Learned estimates of DFT results for possibly hypothetical materials

ML-DD-RSH-CAM gives O vacancy in PuV4O12 in Pbcn (remark: further charges may be stable) a trap level E_t − E_v (0/1+) of 4.23 eV.